Ba3NiSbAsO9 [P-3m1, No. 164], for T = 300 K
functional: ML-r²SCAN+U
CV: 2.47 MJ/(m³ K)

Ac2Si2O7 [P21/c, No. 14], for T = 300 K
functional: ML-r2SCAN
CV: 1.97 MJ/(m³ K)

Hf2(CN2)N2 [P-3m1, No. 164], for T = 300 K
functional: ML-r2SCAN
CV: 2.35 MJ/(m³ K)

C2H6MnO6As2 [P-1, No. 2], for T = 300 K
functional: ML-r²SCAN+rVV10
CV: 2.11 MJ/(m³ K)

Gd2WO6 [P212121, No. 19], for T = 300 K
functional: ML-r2SCAN
CV: 2.41 MJ/(m³ K)

NiVTcO7 [P213, No. 198], for T = 300 K
functional: ML-r²SCAN+U
CV: 2.07 MJ/(m³ K)

Ca5MgSe6 [C2/m, No. 12], for T = 300 K
functional: ML-r²SCAN+rVV10
CV: 1.58 MJ/(m³ K)

CsSi(Ta2O7)F [P21, No. 4], for T = 300 K
functional: ML-r2SCAN
CV: 2.02 MJ/(m³ K)